Estimates, from a fitted model

# ML-estimated highest optical mode frequency [cm⁻¹]; ML-estimated bulk modulus B [gigapascals]; ML-estimated Debye characteristic temperature [K]
Sr2Fe0.38Ni0.62TeO6: 760 143 410
KGeSb (P63mc, no. 186): 220 29.7 221
B2CS3NF11: 1800 10.1 200
PrTaO4: 820 156 404
Si0.8Ge0.2C1.017B0.015: 910 212 985
Cs2OS3: 870 13.8 139
NdP3SeO11: 1200 53 375
CsTaSe3: 260 22.0 135
Nd2Cd3Br12: 190 23.2 148
Pnma Na3NbP2O9: 1200 44.4 426
Ir3C4S12: 1200 29.0 227
CsTaO3: 640 65 264
NdSb0.96N0.04: 170 63 234
Ge(OK)2: 660 29.7 288
CSe (P21/c, no. 14): 1200 7.5 135
Ca3.6Sm0.4Bi3: 200 40.8 184
Na4ZnTeO6: 640 80 445
Hg0.91Cd0.09O: 620 54 148
Cs2NaCr(InN)6: 620 76 273
Y4CuO7: 660 141 453
Sr(HO)2: 3900 31.8 337
KZn3Cr7Se14: 300 70 256
Mn2IrO6: 750 248 553
Tl3Ti2Br9: 280 16.8 125
Pt2As2O7: 860 42.8 253
RbZnC2: 1800 27.0 222
Cr2TiO8: 990 44.0 384
Co0.3Pt0.7CCl3: 1100 12.3 147
Ca0.9Ba0.1CuO2: 600 102 453
Cl6Co0.9Mn0.1S4: 540 11.1 160
Ba3GeSb2Te8: 210 28.1 158
ReP4: 550 174 573